ML-DFT-r2SCAN predicts that ZnSiO3 (010) [F222] (from the bulk band edges) has an E_vac − E_VBM of 8.32 eV.

ML-DFT-HSE06 gives Cd3BeS4 (100) [P-43m] (from the bulk band edges) an E_vac − E_VBM of 6.11 eV.

ML-DFT-HSE06 gives HgH2 (110) [P42/mnm] (from the bulk band edges) an E_vac − E_VBM of 6.02 eV.

ML-DFT-r2SCAN predicts that the (112) surface of GeSiO4 [I41/a] (from the bulk band edges) has an E_vac − E_VBM of 8.88 eV.

ML-DFT-r2SCAN predicts that Lu4MoOS6 (100) [Pmn21] (from the bulk band edges) has an E_vac − E_VBM of 4.40 eV.

ML-DFT-HSE06 predicts that Ba2MgH6 (0001) [P-3m1] (from the bulk band edges) has an E_vac − E_VBM of 4.01 eV.

ML-DFT-HSE06 predicts that CuFe2O4 (130) [Cmcm] (from the bulk band edges) has an E_vac − E_VBM of 6.19 eV.

ML-DFT-HSE06 predicts that the (100) surface of Hg2ZnF6 [Cmce] (from the bulk band edges) has an E_vac − E_VBM of 9.33 eV.

ML-DFT-HSE06 gives Th2NbO5 (121) [I4/m] (from the bulk band edges) an E_vac − E_VBM of 4.23 eV.

ML-DFT-HSE06 gives CaLaMgNbO6 (11-1) [Cm] (from the bulk band edges) an E_vac − E_VBM of 6.03 eV.

ML-DFT-HSE06 gives Tb2CdS4 (101) [Pnma] (from the bulk band edges) (remark: 4f levels left out) an E_vac − E_VBM of 6.65 eV.

ML-r2SCAN+U predicts that MnFeGeO4 (111) [Pnma] (from the bulk band edges) has an E_vac − E_VBM of 4.81 eV.